amorphous ZrO2–crystalline Ta3ZrC4 interface, with 2 O/nm² at the interface by ML-r2SCAN (remark: a learned potential made the glass; this method failed a lab check) -> effective work function 4.38 eV
glassy Hf0.06Ge0.37Te0.51Se0.06 by ML-r2SCAN+rVV10 (remark: a learned potential made the glass) -> formation energy -0.06 eV/atom
C12H11CdCl2N5O3 (P-1), neutral H vacancy, H-rich by ML-r2SCAN+rVV10 -> formation energy 2.13 eV
(031) orthorhombic TaPd3 surface (Pmmn, orthorhombic) by ML-r2SCAN -> work function 4.74 eV
monoclinic Co4Mo9Ir8W3 (P2/c, monoclinic), neutral W monovacancy, W-rich growth conditions by ML-r2SCAN -> formation energy 2.79 eV
bilayer of Sb2Se2Te by ML-r2SCAN+rVV10 (remark: this method failed a lab check) -> work of separation 0.310 J/m²
rhombohedral NaTlO2 (R-3m, rhombohedral) by ML-r2SCAN+rVV10 -> formation energy -1.28 eV/atom
W9Mo4Ge (P63/mmc), (11-20) surface by ML-r2SCAN -> surface energy 3.04 J/m2
(011) triclinic Ca2V4Cr3Si6Ag3O26 surface (P-1, triclinic), from the bulk band edges by ML-HSE06 -> ionization potential 5.68 eV
orthorhombic Ag3PS4 (110) covered by cubic PrCd (100) by ML-r2SCAN+rVV10 with HSE06 band edges (remark: this method failed a lab check; 4f levels left out) -> electron barrier 0.83 eV
(100) triclinic Y12Th3Te8Pd6S16 surface (P-1, triclinic) by an ML model of the study of adsorption in HSE06+D4 (starting from r2SCAN+rVV10's structures) -> adsorption energy of CO by HSE06+D4 -1.06 eV
SrO-terminated SrTiO3 (001) with a TiN (001) overlayer by ML-r2SCAN+rVV10 with HSE06 band edges -> electron barrier 0.08 eV
Y2ThSiON4 (Fmm2) by ML-HSE06 -> predicted band gap 3.02 eV
(010) orthorhombic Be9Cd2Hg3Bi4Te20 surface (Imm2, orthorhombic) by ML-r2SCAN+rVV10 -> surface energy 0.37 J/m2
orthorhombic K2TaONI5 (Pnma, orthorhombic), K vacancy diffusion, ion charge: 1, path: the easiest by ML-HSE06 on a learned potential's paths -> migration barrier 0.51 eV
Mg2Ir3Al (P63/mmc) by ML-r2SCAN -> shear modulus 63 GPa